# Learned estimates of DFT results for known or invented materials (not simulated directly)

formula & symmetry & case & method & remark & result \\
\hline
Li$_{3}$Sc$_{7}$AsP$_{26}$ & P$\bar{1}$, No. 2 & - & ML-DFT-r2SCAN & - & G 43 GPa \\
FrZnCo$_{3}$Sn$_{2}$F$_{20}$ & P4/nmm, No. 129 & - & ML-r2SCAN+U & - & hole effective mass 10 m₀ \\
Ba4SrTl2Ru2O14 & Pm & - & ML-DFT-r2SCAN & - & enthalpy of formation -1.9 eV atom⁻¹ \\
GaAsSb (87.5% Sb)/In$_{0.5}$Al$_{0.5}$As$_{0.3125}$Sb$_{0.6875}$ heterojunction (substrate: AlAs$_{0.25}$Sb$_{0.75}$(001)) & - & - & ML-HSE06 + SOC & this method failed a lab check & valence band offset (GaAs$_{0.125}$Sb$_{0.875}$ relative to In$_{0.5}$Al$_{0.5}$As$_{0.3125}$Sb$_{0.6875}$) 0.2 eV \\
ZnCdS (43.75% Zn)/GeSn (12.5% Sn) heterojunction (substrate: InP(001)) & - & - & ML-HSE06 + SOC & this method failed a lab check & valence band offset (Zn$_{0.4375}$Cd$_{0.5625}$S relative to Ge$_{0.875}$Sn$_{0.125}$) -1.9 eV \\
CsNaMnAs$_{2}$O$_{6}$ & P$\bar{1}$, No. 2 & - & ML-r2SCAN+U & - & effective mass of electrons 0.8 m₀ \\
Tl$_{4}$Si$_{2}$Ag$_{3}$RhS$_{6}$O$_{5}$ & P$\bar{1}$, No. 2 & - & ML-DFT-HSE06 & - & estimated band gap 1.7 eV \\
Ru & P6$_{3}$/mmc, No. 194 & single palladium impurity atom & ML-DFT-r2SCAN & - & solution energy relative to the elemental solute 0.7 eV \\